Formula; Symmetry; Functional; Result
Ba1 Cu2 Sb1; Fm-3m; ML-r2SCAN meta-GGA; ε2 at 1.5 eV excluding the intraband (Drude) term 8.8
KTlCl4; I41/a; ML-r2SCAN+rVV10; hole mass parallel to the c-axis 12.3 m_e